Estimates from a network trained on simulations for materials that may not exist (not simulated directly)

ML-DFT (r2SCAN) gives Ca3Pd2Au4 [C2/m] a solar absorptance of an opaque sample of 42.4 %. ML-DFT (r2SCAN) predicts that Ni3Se [I-4] has a solar absorptance of an opaque sample of 41.7 %. ML-DFT (r2SCAN) gives ScSn₂Rh₃ [P4/mmm] a solar absorptance of an opaque sample of 46.4 %. ML-r²SCAN+rVV10 predicts that Sc₃TeSe₂ [P3̄m1] has a solar absorptance of an opaque sample of 44.9 %. ML-DFT (r2SCAN) gives Pt₅Ga₂P [Pbam] a solar absorptance of an opaque sample of 42.9 %. ML-DFT (r2SCAN) predicts that HfCoCu [Cmcm] has a solar absorptance of an opaque sample of 40.1 %. ML-DFT (r2SCAN) gives Sc2BiSb [P4mm] a solar absorptance of an opaque sample of 54.1 %. ML-DFT (r2SCAN) predicts that La4Cu3Sb [R-3m] has a solar absorptance of an opaque sample of 46.6 %. ML-DFT (r2SCAN) predicts that Mg12Mn3In3CoNi9Rh8 [P4/nmm] has a solar absorptance of an opaque sample of 38.2 %. ML-r²SCAN+rVV10 gives Ni₉Si₂Sb [P4/mmm] a solar absorptance of an opaque sample of 36.3 %. ML-DFT (r2SCAN) predicts that ScPd6Ag [P4/mmm] has a solar absorptance of an opaque sample of 37.7 %. ML-DFT (r2SCAN) gives SrMgPt₂Al [I4̄m2] a solar absorptance of an opaque sample of 36.0 %. ML-DFT (r2SCAN) gives Cr₅Pt₃ [Cmmm] a solar absorptance of an opaque sample of 41.2 %. ML-DFT (r2SCAN) gives Sr₂Mo₄Sn₃Bi [P4̄m2] a solar absorptance of an opaque sample of 48.7 %. ML-DFT (r2SCAN) gives Y₃V₃PdPtGa [P6̄] a solar absorptance of an opaque sample of 44.6 %. ML-DFT (r2SCAN) gives SrNiZn₃ [P3̄m1] a solar absorptance of an opaque sample of 37.0 %. ML-DFT (r2SCAN) predicts that Sc₃MoN₄ [Cmmm] has a solar absorptance of an opaque sample of 51.1 %. ML-DFT (r2SCAN) predicts that CoNiCu [Cmcm] has a solar absorptance of an opaque sample of 29.7 %. ML-DFT (r2SCAN) gives HfZnP [Pm] a solar absorptance of an opaque sample of 50.6 %. ML-DFT (r2SCAN) predicts that ScNiIn [P-62m] has a solar absorptance of an opaque sample of 43.9 %. ML-DFT (r2SCAN) gives ZnInGe [F4̄3m] a solar absorptance of an opaque sample of 21.0 %. ML-DFT (r2SCAN) gives Sr₃AgAlSn₂ [Imm2] a solar absorptance of an opaque sample of 55.3 %. ML-r²SCAN+rVV10 predicts that La3Bi2Sb [Immm] has a solar absorptance of an opaque sample of 60.8 %. ML-r²SCAN+rVV10 predicts that Y₃TeSe₂ [P3̄m1] has a solar absorptance of an opaque sample of 36.7 %. ML-DFT (r2SCAN) gives Pb₇BiTe₈ [Fm3̄m] a solar absorptance of an opaque sample of 38.5 %. ML-DFT (r2SCAN) predicts that NbMoAl₆ [P4/mmm] has a solar absorptance of an opaque sample of 50.5 %. ML-DFT (r2SCAN) gives ScNbCo [Cmcm] a solar absorptance of an opaque sample of 41.6 %. ML-DFT (r2SCAN) predicts that Hf₂Ge [P6̄2m] has a solar absorptance of an opaque sample of 46.1 %. ML-r²SCAN+rVV10 predicts that YIn₂As [P4/mmm] has a solar absorptance of an opaque sample of 28.1 %. ML-DFT (r2SCAN) gives MnCo₂Ga [R3̄m] a solar absorptance of an opaque sample of 46.5 %. ML-DFT (r2SCAN) gives CaMgCuAu₂ [I4̄m2] a solar absorptance of an opaque sample of 27.8 %. ML-DFT (r2SCAN) predicts that Y₃Sc₉In₅Sn₇Bi₃ [Pbam] has a solar absorptance of an opaque sample of 46.0 %.